Ag3Sb on a Si(111) substrate, with segregated Li was studied in ML-r2SCAN, where its interface energy E_int equals 0.3 J/m2. Within ML-r2SCAN, TiZn3 on a CdS(10-10) substrate is found to have an interface energy E_int of 0.1 J/m2. Within ML-r2SCAN, VSi2 on a GaN(10-10) substrate is found to have an interface energy E_int of 2.0 J/m2. Within ML-r2SCAN, CrP2 on a Si(110) substrate is found to have an interface energy E_int of 1.2 J/m2. NiP on AlAs(001) was studied in ML-r2SCAN, where its interface energy E_int equals 1.2 J/m2. Within ML-r2SCAN, YZn on a Ga2AsP(110) substrate is found to have an interface energy E_int of -1.3 J/m2. Mg on a CdZnTe2(001) substrate was studied in ML-r2SCAN, where its interface energy E_int equals -0.4 J/m2. Within ML-r2SCAN, RhTe on a Si(110) substrate, with segregated Zr is found to have an interface energy E_int of -0.6 J/m2. Within ML-r2SCAN, CuAl on a Ga2AsP(001) substrate is found to have an interface energy E_int of 1.0 J/m2. Within ML-r2SCAN, Pd3Sn on a ZnS(001) substrate is found to have an interface energy E_int of 1.2 J/m2. ScNiSi on a Si(001) substrate, with segregated Zn was studied in ML-r2SCAN, where its interface energy E_int equals 0.9 J/m2. Gd3Si5 on InP(110) was studied in ML-r2SCAN, where its interface energy E_int equals -0.2 J/m2.